Estimates from a network trained on simulations for possibly hypothetical materials (not calculations)

Task: estimate the ML-r2SCAN shifted to the HSE06 gap result for Na3In2(NO4)3 (space group C2/c).
Answer: Abbe's number 47.2